Approximate values: calculated results with some random noise added.

If approximate HSE06 hybrid DFT is used for Ca on Ga's site next to N on O's site in β-Ga2O3 (C2/m), the resulting association energy (> 0 is attractive) for neutral pair from neutral constituents is about 0.84 eV.
The association energy (> 0 is attractive) for neutral pair from neutral constituents for Hf on In's site next to interstitial H in bixbyite In2O3 (Ia-3), according to approximate HSE06 hybrid DFT, is about -0.24 eV.
Result for the As_Ge–In_Ge complex in diamond-cubic Ge, approximate HSE06 hybrid DFT level, association energy (> 0 is attractive) for neutral pair from neutral constituents: 1.16 eV.
For Se on P's site next to a vacancy of P in zinc-blende InP (F-43m) (remark: the host may rearrange around Se_P–v_P(0)), we find the approximate HSE06 hybrid DFT association energy (> 0 is attractive) for neutral pair from neutral constituents to be about 0.59 eV.
The predicted association energy (> 0 is attractive) for neutral pair from neutral constituents for As on N's site next to In on Ga's site in wurtzite GaN (P63mc), using approximate HSE06 hybrid DFT, is about 0.0 eV.
System: the C_S–Se_S complex in 2H-MoS2 (#194); functional: approximate HSE06 hybrid DFT; association energy (> 0 is attractive) for neutral pair from neutral constituents: about 0.12 eV.
